Crystal	Symmetry	Method	Estimated least direct gap with spin-orbit coupling [eV]
monoclinic BeCd2SiTe2S2	C2	ML-r²SCAN	1.6
triclinic W4Bi2LiNaO16	P-1	ML-r²SCAN	3.1
monoclinic InScY2Se6	P21	ML-HSE06	2.0
cubic GdRbCs2F6	Fm-3m	ML-r²SCAN	6.3
tetragonal KSb4F13	I4/m	ML-HSE06	6.2
rhombohedral ZnThAsN	R-3m	ML-HSE06	1.3
Na3AcPtI10	I4/mmm	ML-HSE06	1.3
Zr2FePtAs2	I-42d	ML-HSE06	1.7
trigonal GeBrCl	P3m1	ML-HSE06	3.4
monoclinic IrRb3Br6	P21/c	ML-HSE06	3.2
Mn4Fe3S7	P63	ML-HSE06	1.7
orthorhombic Ca3SeS2	Immm	ML-r²SCAN	3.0
triclinic Zr3HfTe11Se6	P-1	ML-r²SCAN+rVV10	0.4
tetragonal AlMnO2	I-42d	ML-HSE06	1.8
Fe3Mo2O9	P21	ML-GW (G₀W₀@r²SCAN)	1.2
rhombohedral YCsS2	R-3m	ML-HSE06	3.6